Learned estimates of DFT results for known or invented materials (not simulated directly)

When amorphous Sb51Te15Se34 is calculated with ML-r²SCAN (remark: a learned potential made the glass), the static relative permittivity εr is 38.7. When amorphous Si0.48Al0.43Nb0.09O1.286N0.363 is calculated with ML-r²SCAN (remark: a learned potential made the glass), the static relative permittivity εr is 7.8. When amorphous Sb32Te15Se53 is calculated with ML-r²SCAN (remark: a learned potential made the glass), the static relative permittivity εr is 30.8. When amorphous (WO3)0.41(TeO2)0.41(MgO)0.18 is calculated with ML-r²SCAN (remark: a learned potential made the glass), the static relative permittivity εr is 15.3. We ran ML-r²SCAN on amorphous Ge31As20Te49 (remark: a learned potential made the glass) and found that its static relative permittivity εr is 23.9. We ran ML-r²SCAN on amorphous As11Sb6Se83 (remark: a learned potential made the glass) and found that its static relative permittivity εr is 11.0. When amorphous (ZrO2)0.362(La2O3)0.188(WO3)0.295(Y2O3)0.154 is calculated with ML-r²SCAN (remark: a learned potential made the glass), the static relative permittivity εr is 20.2. When amorphous Ge22Si49As4Te25 is calculated with ML-r²SCAN (remark: a learned potential made the glass), the static relative permittivity εr is 16.7. When amorphous (TiO2)0.458(In2O3)0.196(ZnO)0.235(Ga2O3)0.111 is calculated with ML-r²SCAN (remark: a learned potential made the glass), the static relative permittivity εr is 18.6. When amorphous (SiO2)0.696(SrO)0.217(Nb2O5)0.087 is calculated with ML-r²SCAN (remark: a learned potential made the glass), the static relative permittivity εr is 7.6. We ran ML-r²SCAN on amorphous (SiO2)0.621(P2O5)0.149(BaO)0.172(GeO2)0.057 (remark: a learned potential made the glass) and found that its static relative permittivity εr is 5.70. We ran ML-r²SCAN on amorphous Bi47Pb31Al22 oxide (remark: a learned potential made the glass) and found that its static relative permittivity εr is 19.2.